Estimated by a model fitted to DFT

ML-estimated r2SCAN+rVV10 predicts that a monoclinic TaTe2 (20-1)/C15 PrMg2 (111) junction has a separation work of 1.61 J/m^2. ML-estimated r2SCAN+rVV10 predicts that an oP10-CrB4 (001)/wurtzite-derived Mg2PN3 (100) junction (remark: this method failed a lab check: work of separation) has a separation work of 1.86 J/m^2. ML-estimated r2SCAN+rVV10 gives a cubic SrPd2 (111)/rhombohedral GeSb2Te4 (0001) junction (remark: this method failed a lab check: work of separation) a separation work of 1.27 J/m^2. ML-estimated r2SCAN+rVV10 gives a hexagonal Ta5N6 (0001)/monoclinic La2Si2O7 (001) junction (remark: this method failed a lab check: work of separation) a separation work of 2.2 J/m^2. ML-estimated r2SCAN+rVV10 predicts that a bcc Nb (110)/cubic MgSe (100) junction (remark: this method failed a lab check: work of separation) has a separation work of 1.7 J/m^2. ML-estimated r2SCAN+rVV10 gives Pmmn RuB2(001) on P212121 BaSiO3(001) (remark: this method failed a lab check: work of separation) a separation work of 1.91 J/m^2. ML-estimated r2SCAN+rVV10 predicts that Fm-3m ThN(100) on Cmcm HfSi2(010) has a separation work of 3.92 J/m^2. ML-estimated r2SCAN+rVV10 gives P63/mmc Tc(10-11) on Im-3m Nb(100) a separation work of 4.89 J/m^2.